Predictions of a model fitted to DFT for materials that may not exist (not first-principles results):

At the ML-r2SCAN+rVV10 level, 52.7Bi2O3·29.1Al2O3·18.2HfO2 glass (remark: a learned potential made the glass) shows a formation energy of -2.18 eV/atom.
At the ML-r2SCAN+U level, Sr4ZnMoS8 (Cc) shows a hole mass of 2.69 m_e.